Surrogate-model predictions

Ca replacing Hf complexed with Ca replacing Hf in monoclinic HfO2 (P2_1/c) was studied in ML-estimated DFT-HSE06, where its E_b (> 0 is attractive) for (Ca_Hf–Ca_Hf)^-4 from Ca_Hf^-2 + Ca_Hf^-2 equals -0.78 eV.

Within surrogate DFT-HSE06, O on S's site next to interstitial Li in 2H-WS2 (P63/mmc) is found to have an E_b (> 0 is attractive) for n-type limit, E_F = E_c of 0.06 eV.

F at an interstitial site complexed with Ba replacing Ga in monoclinic Ga2O3 was studied in ML-estimated DFT-HSE06, where its E_b (> 0 is attractive) for neutral defects equals 1.31 eV.

Within ML-DFT-HSE06, the Al self-interstitial complexed with P replacing N in w-AlN (remark: shallow levels aren't counted) is found to have a (+3/+1) CTL above the VBM of 3.48 eV.

Within ML-predicted DFT-HSE06, Mn on Ga's site next to Se on N's site in wurtzite GaN (P63mc) is found to have an E_b (> 0 is attractive) for (Mn_Ga–Se_N)^+2 from Mn_Ga^+1 + Se_N^+1 of 0.03 eV.